The ML-estimated energy gap of Al<sub>0.09</sub>In<sub>0.91</sub>As is on the order of 0.55 electron-volts. The ML-estimated linear thermal expansion coefficient of Gd1.7Sm0.3O3 is on the order of 7.4 10⁻⁶/K. The ML-estimated energy gap of Si<sub>0.3</sub>Ge<sub>0.7</sub>CoO<sub>3</sub> is on the order of 3.4 electron-volts. The ML-estimated static relative permittivity of Li<sub>4</sub>Eu<sub>4</sub>GeO<sub>10</sub> is on the order of 15.1.